Machine-learning estimates, not calculations

Compound	Functional	Remark	W_sep [J/m^2]
R-3m RbTmS2(0001) on I4/mmm Sr4As2O(110)	estimated r2SCAN+rVV10	-	0.7
Pm-3m VTc(111) on Pnma TiSi(001)	estimated r2SCAN+rVV10	-	4.05
P42/mnm RuO2(110) on Im-3m V(110)	estimated r2SCAN+rVV10	-	5.64
Ga2O3(100) [C2/m] with a TiRu(110) [Pm-3m] overlayer	estimated r2SCAN+rVV10	this method failed a lab check: work of separation	1.85